Output of a DFT surrogate for possibly hypothetical materials (not first-principles results).

formula & space group & system & functional & result \\
\hline
BaSe2 & P21/c & at 300 K & ML-r2SCAN+rVV10 & lattice contribution to thermal conductivity in the isotopically pure limit 1.4 W/mK \\
Na2ZnPt2O6 & C2/m & at 300 K & ML-r2SCAN meta-GGA & lattice contribution to thermal conductivity in the isotopically pure limit 8 W/mK \\
BaZn2Si2O7 & Cmcm & at 300 K & ML-r2SCAN meta-GGA & lattice contribution to thermal conductivity in the isotopically pure limit 2.8 W/mK \\
NaSrSb & P-62m & at 300 K & ML-r2SCAN+rVV10 & lattice contribution to thermal conductivity in the isotopically pure limit 2.6 W/mK \\
Ba3MnSn2O9 & P-3m1 & at 300 K & ML-r2SCAN+U & lattice contribution to thermal conductivity in the isotopically pure limit 7 W/mK \\
HgGa2Se3 & Pmma & - & ML-r2SCAN+rVV10 & κ_L (avg., isotopically pure, 300 K, r2SCAN-BTE) 1.4 W/mK \\
Ba2MgB2S6 & R-3m & at 300 K & ML-r2SCAN meta-GGA & lattice contribution to thermal conductivity in the isotopically pure limit 1.2 W/mK \\
Eu2OsH6 & Fm-3m & at 300 K & ML-r2SCAN+rVV10 & lattice contribution to thermal conductivity in the isotopically pure limit 11 W/mK \\
VHg2As3 & Cc & - & ML-r2SCAN meta-GGA & κ_L (avg., isotopically pure, 300 K, r2SCAN-BTE) 0.7 W/mK \\
Ca2(CN2)Cl2 & C2/m & at 300 K & ML-r2SCAN meta-GGA & lattice contribution to thermal conductivity in the isotopically pure limit 5 W/mK \\
HgGaPTe & Pca21 & temperature: 300 & ML-r2SCAN meta-GGA & κ_L (avg., isotopically pure, 300 K, r2SCAN-BTE) 1.2 W/mK \\
Y3AgAsSO11 & C2/c & at 300 K & ML-r2SCAN meta-GGA & lattice contribution to thermal conductivity in the isotopically pure limit 2.6 W/mK \\
BaLuCuTe3 & Cmcm & at 300 K & ML-r2SCAN+rVV10 & lattice contribution to thermal conductivity in the isotopically pure limit 1.7 W/mK \\
Ca4Zn8Ge4TeP8Se7 & P-4m2 & temperature: 300 & ML-r2SCAN meta-GGA & κ_L (avg., isotopically pure, 300 K, r2SCAN-BTE) 2.8 W/mK \\
Nb3Cr6In5O33 & P21/c & - & ML-r2SCAN meta-GGA & κ_L (avg., isotopically pure, 300 K, r2SCAN-BTE) 1.2 W/mK \\
CaMg5P4 & P-3m1 & - & ML-r2SCAN meta-GGA & κ_L (avg., isotopically pure, 300 K, r2SCAN-BTE) 2.9 W/mK \\